Estimates, from a fitted model

Properties of Sn3Ag12Sm4O15
ML-estimated band gap: 1.86 electron-volts